Pa2Fe3Co in No. 63
functional: ML-DFT-r2SCAN
cohesive energy per atom: 5.3 eV atom⁻¹

LiLaP2S6 in No. 2
functional: ML-DFT-r2SCAN
cohesive energy per atom: 4.1 eV atom⁻¹

Ca3Lu2Ge5 in No. 62
functional: ML-DFT-r2SCAN
cohesive energy per atom: 4.2 eV atom⁻¹

Ca2PuO5 in C2/c
functional: ML-DFT-r2SCAN
cohesive energy per atom: 5.8 eV atom⁻¹

Ru8Pd2Si in No. 12
functional: ML-DFT-r2SCAN
cohesive energy per atom: 5.7 eV atom⁻¹

W4IrC3 in No. 187
functional: ML-r2SCAN+rVV10
cohesive energy per atom: 8.0 eV atom⁻¹

CdInO2 in R-3m
functional: ML-DFT-r2SCAN
cohesive energy per atom: 3.6 eV atom⁻¹

C18H16O5S in P-1
functional: ML-r2SCAN+rVV10
cohesive energy per atom: 5.1 eV atom⁻¹

La7ZnFeAl7O24 in No. 1
functional: ML-DFT-r2SCAN
cohesive energy per atom: 6.5 eV atom⁻¹

Mg6VFeHg in No. 164
functional: ML-DFT-r2SCAN
cohesive energy per atom: 2.2 eV atom⁻¹

Rb2(ClO3)(Cl3) in No. 113
functional: ML-r2SCAN+rVV10
cohesive energy per atom: 2.6 eV atom⁻¹

Na6HgF8 in No. 148
functional: ML-DFT-r2SCAN
cohesive energy per atom: 3.6 eV atom⁻¹

CuZn3Pd2 in No. 71
functional: ML-DFT-r2SCAN
cohesive energy per atom: 3.1 eV atom⁻¹

Nb2O3(SeO4)2 in No. 166
functional: ML-r2SCAN+rVV10
cohesive energy per atom: 5.0 eV atom⁻¹

BaAgTeCl in No. 129
functional: ML-r2SCAN+rVV10
cohesive energy per atom: 4.0 eV atom⁻¹

AgBeGaSe3 in No. 8
functional: ML-DFT-r2SCAN
cohesive energy per atom: 3.5 eV atom⁻¹

Ca2Rh in No. 62
functional: ML-DFT-r2SCAN
cohesive energy per atom: 3.5 eV atom⁻¹

Ba2Li6Hg3Se7O23 in No. 14
functional: ML-DFT-r2SCAN
cohesive energy per atom: 3.8 eV atom⁻¹

Ir4Be3Zn in P-6m2
functional: ML-DFT-r2SCAN
cohesive energy per atom: 5.5 eV atom⁻¹

Nb3Te4 in P-43m
functional: ML-r2SCAN+rVV10
cohesive energy per atom: 4.7 eV atom⁻¹

VSc2Pt2 in P4/mbm
functional: ML-DFT-r2SCAN
cohesive energy per atom: 5.8 eV atom⁻¹

Sc3Ru2Si4 in No. 12
functional: ML-DFT-r2SCAN
cohesive energy per atom: 5.7 eV atom⁻¹

C28F24CoN6O8 in No. 2
functional: ML-r2SCAN+rVV10
cohesive energy per atom: 5.3 eV atom⁻¹

Mg3Ir4Sn in No. 47
functional: ML-DFT-r2SCAN
cohesive energy per atom: 5.0 eV atom⁻¹

La4PdCu3 in No. 123
functional: ML-DFT-r2SCAN
cohesive energy per atom: 4.2 eV atom⁻¹

Co3B2 in No. 92
functional: ML-DFT-r2SCAN
cohesive energy per atom: 5.5 eV atom⁻¹

Li4Au2InSn in No. 122
functional: ML-DFT-r2SCAN
cohesive energy per atom: 2.9 eV atom⁻¹

ScMn2Al5 in No. 139
functional: ML-DFT-r2SCAN
cohesive energy per atom: 3.9 eV atom⁻¹

LiGa2NbN4 in No. 31
functional: ML-DFT-r2SCAN
cohesive energy per atom: 4.9 eV atom⁻¹

SrAg2Pt4Au6 in No. 44
functional: ML-DFT-r2SCAN
cohesive energy per atom: 4.2 eV atom⁻¹

PdAl3Si6 in Pmma
functional: ML-DFT-r2SCAN
cohesive energy per atom: 4.4 eV atom⁻¹

KEuGe2O6 in C2/c
functional: ML-DFT-r2SCAN
cohesive energy per atom: 5.1 eV atom⁻¹